{"compound": "junction between In0.9375Ga0.0625As0.8125Sb0.1875 and GaSb0.625As0.375, strained to AlSb (001)", "method": "ML-HSE06 with spin–orbit coupling", "estimated E_g(GaAs0.375Sb0.625) [eV]": 0.255}
{"compound": "junction between In0.0625Ga0.9375As0.6875Sb0.3125 and InP0.625As0.375, strained to AlAs (001)", "method": "ML-HSE06 with spin–orbit coupling", "estimated E_g(InAs0.375P0.625) [eV]": 0.99}
{"compound": "junction between germanium and germanium, strained to Si0.40625Ge0.59375 (001)", "method": "ML-HSE06 with spin–orbit coupling", "estimated E_g(second layer) [eV]": 0.69}
{"compound": "junction between MgS0.25Se0.625Te0.125 and Al0.25In0.75As, strained to GaSb (110)", "method": "ML-HSE06 with spin–orbit coupling", "estimated E_g(In0.75Al0.25As) [eV]": 0.585}